The (112) surface of Mg4Rh3Ti (space group I4/mmm) was studied in ML-BEEF-vdW, on RPBE's structures, where its adsorption energy of OH by BEEF-vdW equals -1.78 eV.
the (11-20) Sr16ThSb6NO8 surface (space group P3m1, no. 156) was studied in ML-RPBE, where its adsorption energy of O by RPBE equals -0.68 eV.
Within ML-RPBE, the (001) surface of Co5SiP2 (space group P1) is found to have an adsorption energy of H by RPBE of -0.35 eV.
Within ML-DFT-r2SCAN, the (110) Mn17Ir12 surface (space group I-43m, no. 217) is found to have an adsorption energy of C by r2SCAN of 1.54 eV.
Within an ML model of the study of adsorption in HSE06 (starting from r2SCAN+rVV10's structures), the (10-14) surface of Zr2Sc13In6N6 (space group R3) is found to have an adsorption energy of H by HSE06 of -1.18 eV.
Within an ML model of the study of adsorption in HSE06+D4 (starting from r2SCAN's structures), the (110) zirconium carbide surface (space group F-43m, no. 216) is found to have an adsorption energy of S by HSE06+D4 of -2.87 eV.
Within ML-BEEF-vdW, on RPBE's structures, the (010) AgYHfSe4 surface (space group Pm, no. 6) is found to have an adsorption energy of O by BEEF-vdW of 0.49 eV.
The (110) surface of Ta4Nb3Pt (space group P4/mmm) was studied in an ML model of the study of adsorption in HSE06 (starting from r2SCAN's structures), where its adsorption energy of CO by HSE06 equals -3.15 eV.
the (001) ZnW2O6 surface (space group P212121, no. 19) was studied in ML-RPBE, where its adsorption energy of H by RPBE equals -0.05 eV.
The (100) surface of Ti2AlNi3 (space group Amm2) was studied in ML-RPBE, where its adsorption energy of CH3 by RPBE equals 0.24 eV.
Within an ML model of the study of adsorption in HSE06+D4 (starting from r2SCAN's structures), the (0001) surface of Li3Au2Al3 (space group R3m) is found to have an adsorption energy of H by HSE06+D4 of -0.32 eV.
Within ML-DFT-r2SCAN, the (101) LaGeSi surface (space group I-4m2, no. 119) is found to have an adsorption energy of H by r2SCAN of -0.26 eV.
the (100) V2As3 surface (space group P21/c, no. 14) was studied in ML-RPBE, where its adsorption energy of C by RPBE equals 3.15 eV.
Within an ML model of the study of adsorption in HSE06 (starting from r2SCAN's structures), the (001) dysprosium borate surface (space group C2/c, no. 15) is found to have an adsorption energy of H by HSE06 of 1.46 eV.
Within an ML model of the study of adsorption in HSE06 (starting from r2SCAN's structures), the (001) GeV2MoO10 surface (space group P4/n, no. 85) is found to have an adsorption energy of OH by HSE06 of 2.54 eV.
The (112) surface of HfTaIr2 (space group P4/mmm) was studied in ML-DFT-r2SCAN, where its adsorption energy of O by r2SCAN equals -2.42 eV.